Estimates, from a fitted model

Columns: ML-estimated refractive index; ML-estimated formation enthalpy [eV/at.]
La2Ga8O15 (lanthanum gallium oxide) is 1.89, -2.57
Sr3As0.94B1.06O2.76 is 2.25, -2.51
Mn6Si3H4O14 is 1.72, -2.26
Yb2V3Br21 is 2.25, -1.10
ordered Hf0.25Ti0.75S2 is 3.94, -1.51
ZnNCl3F4 (P6_3/mmc) is 1.56, -0.97
ZnO1.7712F0.1968 is 1.83, -1.28
CsAg3(IrO3)2 is 2.49, -0.73
GaGe8P4 is 4.03, -0.11
TlIO4 (I4_1/a) is 2.07, -0.49
Rb3FeAgCl6 (rubidium iron silver chloride) is 1.68, -1.70
Li2YbLuF8 is 1.45, -3.96
MgGeAs2 is 3.24, -0.34
Sr0.7Ba0.3O3H4 is 1.59, -1.66
MgLaTa2BrO7 is 2.08, -3.16
Li3FeF5 is 1.41, -2.94
MgZn2Pb2F10 (magnesium zinc lead fluoride) is 1.61, -2.74
Ag2Te3W3O16 (C2) is 2.20, -1.53
Sc3In7Se9S6 is 2.85, -1.07
RbHgCl3 (rubidium mercury chloride) is 1.75, -1.41
Pb0.06Ba2.94Ga2Si3O12 is 1.75, -3.09
Zn2PtN2 (zinc platinum nitride) is 3.46, -0.05
BaMgSiO4 is 1.69, -3.34
GePb2O4 is 2.16, -1.52
Pd2SI2 is 3.08, -0.31
Tm4Cu2Si5O18 is 1.76, -3.17
PCl5 is 1.78, -0.75
Tb2ZnI2O9 is 1.96, -1.96
CdH4Br3N is 1.80, -0.70
Sr0.8K0.2O2 is 1.68, -2.00
SrHPO4 is 1.61, -2.71
Gd2Pb2S7 (gadolinium lead sulfide) is 3.18, -1.23